Surrogate-model predictions

formula	case	method	remark	transition level for +2/+1 relative to the VBM [eV]
ferroelectric orthorhombic HfO2	complex of La in place of one Hf atom and a N interstitial	estimated HSE06	shallow levels aren't counted	1.42